These calculated values have been blurred a little, so none is exact

Formula & Space group & System & Method & Remark & E_CBM - E(+1/0) [eV] \\
\hline
monoclinic HfO2 & P21/c & H_i-W_Hf associate & approximate DFT-HSE06 & - & 2.05 \\
alpha-Al2O3 & R-3c & Cl_O-C_Al associate & approximate DFT-HSE06 & C_Al–Cl_O can rearrange into a lower defect & 3.54 \\